Estimated by a model fitted to DFT

We ran estimated HSE06 on Cl at an O site paired with a W_Ga substitution in monoclinic Ga2O3 (remark: shallow levels aren't counted) and found that its +3/+2 level, VBM-referenced is 1.94 eV. When the first-neighbour pair formed by Co at an interstitial site and Mg substituting for Zr in monoclinic ZrO2 is calculated with estimated HSE06 (remark: shallow levels aren't counted), the +3/+1 charge-state transition energy above the VBM is 0.67 eV. We ran ML-HSE06 on Pt substituting for Si next to Sc substituting for Si in 4H-SiC (remark: shallow levels aren't counted) and found that its +1/0 level, VBM-referenced is 0.42 eV. We ran surrogate HSE06 on Be substituting for Al paired with a S_O substitution in theta-Al2O3 (remark: shallow levels aren't counted) and found that its thermodynamic charge transition level (+4/+3) from the valence band is 0.48 eV. When substitutional Re on the Hf sublattice beside Ga replacing a Hf atom in Hf0.5Zr0.5O2 in hafnia's polar orthorhombic form, with Hf and Zr in alternate (001) planes is calculated with ML-predicted HSE06 (remark: shallow levels aren't counted), the +2/+1 charge-state transition energy above the VBM is 2.6 eV. When W on Hf's site next to interstitial Ni in monoclinic HfO2 is calculated with estimated HSE06 (remark: shallow levels aren't counted), the location of ε(0/-1) above the valence band edge is 4.65 eV. We ran estimated HSE06 on the Nb_W substitutional defect with the Fe_W substitutional defect as its nearest neighbour in 2H-WS2 (remark: shallow levels aren't counted) and found that its transition level above valence band (-1/-3) is 1.46 eV. When Nb on Ga's site next to Si on As's site in zinc-blende GaAs is calculated with ML-HSE06 (remark: shallow levels aren't counted), the transition level above valence band (+1/0) is 0.8 eV.